Predictions of a model fitted to DFT

Formula & Space group & Case & Theory & Remark & Result \\
\hline
CdS₀.₃₁₂₅Se₀.₆₂₅Te₀.₀₆₂₅/AlAs₁₋ₓSbₓ (x = 0.875) heterostructure on a (110) GaSb substrate & - & - & ML-HSE06 + SOC & this method failed a lab check & electron barrier from the first layer into the second 1.28 eV \\
P21/c HfO2(11-1) on I-4 BPO4(100) & - & - & ML-r2SCAN+rVV10 with HSE06 band edges & - & valence offset (film less substrate) 2.57 eV \\
Ta(110)/Mg-terminated cubic perovskite-type KMgF₃(001) interface & - & - & ML-r2SCAN+rVV10 & this method failed a lab check & work of separation 0.62 J/m² \\
magnesium oxide MgO & Fm-3m, cubic & (100) surface plane & ML-r2SCAN+U+rVV10 & - & ionization energy 5.52 eV \\